Machine-learning estimates, not calculations

crystal, space group, system, functional, result
tetragonal GeO2, -, Na on Ge's site next to Sc on Ge's site, surrogate HSE06, binding energy for Na_Ge(0) + Sc_Ge(-1) → Na_Ge–Sc_Ge(-1) 0.74 eV
HfZrO4, Pc, "Ca at a site normally held by Hf next to As on the Zr sublattice, an ordered alloy", surrogate HSE06, "binding energy, neutral complex from neutral partners 3.13 eV"
monoclinic HfO2, P21/c, complex of substitutional Ni on the Hf sublattice and Ti replacing a Hf atom, ML-predicted HSE06, complex binding energy with E_F at the conduction band's bottom -0.72 eV
wurtzite GaN, P63mc, one Sn atom in place of a host Ga atom immediately neighbouring substitutional Sb on the Ga site, ML-HSE06, binding energy (Fermi level at mid-gap) -0.92 eV
α-quartz SiO2, P3221, F_i-Na_i pair, estimated HSE06, binding energy (positive if they attract) (Fermi level at the conduction band's bottom) -0.08 eV
3C-SiC, -, Ge on Si's site next to Li on C's site, ML-estimated HSE06, "complex binding energy, Ge_Si(0) + Li_C(0) → Ge_Si–Li_C(0) 0.38 eV"
diamond cubic Si, "Fd-3m, no. 227", Si vacancy neighboring vanadium at an interstitial site, ML-predicted HSE06, "binding energy (positive means attraction) for p-type limit, E_F = E_v 1.75 eV"
β-Ga2O3, C2/m, 1NN complex of Li at an interstitial site with the As-on-O substitution, ML-predicted HSE06, binding energy of the neutral pair 2.16 eV
Ge-I, -, complex of S on the Ge site and a Li atom at an interstitial site, estimated HSE06, binding energy associated with S_Ge(0) + Li_i(+1) + 2 e⁻ → S_Ge–Li_i(-1) 0.65 eV
α-Al2O3, -, Cu_i interstitial next to interstitial O, estimated HSE06, binding energy (positive if they attract) (between neutral defects) 4.56 eV
C, Fd-3m, Cr interstitial in the first coordination shell of substitutional Li on the C site, ML-estimated HSE06, association energy for Li_C(0) + Cr_i(+1) → Li_C–Cr_i(+1) 5.97 eV
wurtzite AlN, -, nearest-neighbour pair of Mn substituting for Al and B on the Al sublattice, estimated HSE06, binding energy (positive if they attract) (B_Al(0) + Mn_Al(+1) → B_Al–Mn_Al(+1)) 0.33 eV
monoclinic ZrO2, P21/c, N on O's site next to S on O's site, surrogate HSE06, binding energy of the pair in charge state +1 1.78 eV
beta-Si3N4, P63/m, P_Si-K_i pair, ML-HSE06, binding energy (positive if they attract) (Fermi level at mid-gap) -0.58 eV
zinc-blende GaAs, -, Na on Ga's site next to Se on As's site, surrogate HSE06, stabilization energy of the pair in Na_Ga(-2) + Se_As(+1) → Na_Ga–Se_As(-1) 1.08 eV
zincite (ZnO), -, N interstitial directly beside Ga at a site normally held by Zn, ML-HSE06, association energy for Ga_Zn(+1) + N_i(+1) → Ga_Zn–N_i(+2) -0.6 eV